Estimated by a model fitted to DFT

compound, method, remark, work of separation [J m⁻²]
R-3m NaLuS2(10-14) on I-42m Ag2ZnSnS4(001), estimated r²SCAN+rVV10, -, 0.77
tetragonal OsAl2(001) on top of monoclinic InTaO4(010), estimated r²SCAN+rVV10, -, 2.34
cubic VTc(111) on top of hexagonal Ru7B3(0001), estimated r²SCAN+rVV10, -, 5.54
P6/mmm MgB2(10-11) on F-43m ScPtSb(110), estimated r²SCAN+rVV10, this method failed a lab check: work of separation, 1.97
rhombohedral Ni3Se2(10-11) on top of cubic VFeSb(100), estimated r²SCAN+rVV10, this method failed a lab check: work of separation, 2.35
orthorhombic TiGe2(111) on top of monoclinic ScTaO4(110), estimated r²SCAN+rVV10, this method failed a lab check: work of separation, 0.57
W(110) on N-ended Ti3AlN(111) (antiperovskite structure), estimated r²SCAN+rVV10, "this method has passed no lab check, and failed one on pairs that react", 4.79
tetragonal Nb3Si(100) on top of cubic LiTl(100), estimated r²SCAN+rVV10, -, 2.04
I4/mcm Mo2B(101) on Cmce Ga(001), estimated r²SCAN+rVV10, -, 3.48
TaN(11-20) (P-62m) on top of hexagonal YSi2(10-10), estimated r²SCAN+rVV10, -, 1.88
monoclinic GdNbO4(110) on top of cubic RbBr(100), estimated r²SCAN+rVV10, -, 0.71
orthorhombic Mo2C(010) on top of rhombohedral B6O(0001), estimated r²SCAN+rVV10, this method failed a lab check: work of separation, 4.57